{"formula": "Si0.59Al0.41O1.05N0.5 glass", "xc": "ML-r2SCAN with HSE06's shift", "remark": "a learned potential made the glass; this method failed a lab check", "estimated Tauc gap [eV]": 5.45}
{"formula": "Si0.82Zr0.18O1.5N0.33 glass", "xc": "ML-r2SCAN with HSE06's shift", "remark": "a learned potential made the glass; this method failed a lab check", "estimated Tauc gap [eV]": 4.59}
{"formula": "amorphous As48Ag13Fe39", "xc": "ML-r2SCAN with HSE06's shift", "remark": "a learned potential made the glass; this method failed a lab check", "estimated Tauc gap [eV]": 1.62}
{"formula": "amorphous Fe42Ba35Al23 oxynitride with 24% N", "xc": "ML-r2SCAN with HSE06's shift", "remark": "a learned potential made the glass; this method failed a lab check", "estimated Tauc gap [eV]": 3.48}